Estimates for ideal, clean interfaces

R-3m CuRhO2(01-12) on P-4m2 HgCdTe2(100) [zincblende (110)]
functional: estimated r²SCAN+rVV10
work of separation W_sep: 0.84 J/m²

interface between K(110) and NbB(010) (CrB structure)
functional: estimated r²SCAN+rVV10
remark: this method has passed no lab check, and failed one on pairs that react
work of separation W_sep: 0.74 J/m²

interface between Ti(0001) and Ti-ended Ti5Si3(0001) (Mn5Si3 structure)
functional: estimated r²SCAN+rVV10
remark: this method has passed no lab check, and failed one on pairs that react
work of separation W_sep: 3.98 J/m²

trigonal SnS2(0001) with a cubic VRh3(100) overlayer
functional: estimated r²SCAN+rVV10
remark: this method failed a lab check: work of separation
work of separation W_sep: 3.34 J/m²

interface between Ga(010) and VN(001) (rock salt structure)
functional: estimated r²SCAN+rVV10
remark: this method has passed no lab check, and failed one on pairs that react
work of separation W_sep: 1.34 J/m²

cubic Mg3NF3(100) with a cubic Li2Se(111) overlayer
functional: estimated r²SCAN+rVV10
work of separation W_sep: 0.54 J/m²

cubic DyH2(110) with a rhombohedral Sb(0001) overlayer
functional: estimated r²SCAN+rVV10
work of separation W_sep: 0.72 J/m²

rhombohedral InSe(0001) with a hexagonal NiAs(10-11) overlayer
functional: estimated r²SCAN+rVV10
remark: this method failed a lab check: work of separation
work of separation W_sep: 0.66 J/m²

tetragonal Ba2CaWO6(110) with a trigonal CaCd2As2(10-11) overlayer
functional: estimated r²SCAN+rVV10
work of separation W_sep: 0.87 J/m²

Im-3m Nb(100) on Pm-3m Ni3Ge(100)
functional: estimated r²SCAN+rVV10
work of separation W_sep: 4.92 J/m²

cubic Si(111) with an orthorhombic Pd7Se4(010) overlayer
functional: estimated r²SCAN+rVV10
remark: this method failed a lab check: work of separation
work of separation W_sep: 2.63 J/m²

hexagonal Zr(0001) with a hexagonal C(0001) overlayer
functional: estimated r²SCAN+rVV10
work of separation W_sep: 1.51 J/m²

cubic Rb2PbCl6(100) with a cubic YbHg(100) overlayer
functional: estimated r²SCAN+rVV10
remark: this method failed a lab check: work of separation
work of separation W_sep: 3.04 J/m²

Im-3m Fe(110) on I-42d CdSnP2(100)
functional: estimated r²SCAN+rVV10
remark: this method failed a lab check: work of separation
work of separation W_sep: 2.45 J/m²

hexagonal K3P(10-10) with a tetragonal Pd4S(100) overlayer
functional: estimated r²SCAN+rVV10
remark: this method failed a lab check: work of separation
work of separation W_sep: 1.52 J/m²

interface between Ag(111) and Sn-ended SrSnO3(010) (orthorhombic perovskite structure)
functional: estimated r²SCAN+rVV10
remark: this method failed a lab check: a work of adhesion's change between two substrates
work of separation W_sep: 1.19 J/m²

interface between Mg(0001) and Pd2Si(0001) (Fe2P structure)
functional: estimated r²SCAN+rVV10
remark: this method has passed no lab check, and failed one on pairs that react
work of separation W_sep: 2.42 J/m²

P212121 BaGeO3(001) on Cmc21 Mg2PN3(100)
functional: estimated r²SCAN+rVV10
work of separation W_sep: 1.15 J/m²

monoclinic LaVO4(010) with a trigonal ZrS2(0001) overlayer
functional: estimated r²SCAN+rVV10
work of separation W_sep: 0.27 J/m²

cubic Pb(111) with a cubic LaPt2(111) overlayer
functional: estimated r²SCAN+rVV10
work of separation W_sep: 1.93 J/m²

Fm-3m PaAs(100) on P-3m1 CaMg2Bi2(0001)
functional: estimated r²SCAN+rVV10
remark: this method failed a lab check: work of separation
work of separation W_sep: 1.08 J/m²

Pm-3m TiIr3(100) on Fm-3m NiSi2(111)
functional: estimated r²SCAN+rVV10
work of separation W_sep: 4.64 J/m²

monoclinic BiVO4(010) with a cubic V3Sn(100) overlayer
functional: estimated r²SCAN+rVV10
remark: this method failed a lab check: work of separation
work of separation W_sep: 2.72 J/m²

rhombohedral Sr2NI(0001) with a cubic GaAs(111)A overlayer
functional: estimated r²SCAN+rVV10
work of separation W_sep: 0.53 J/m²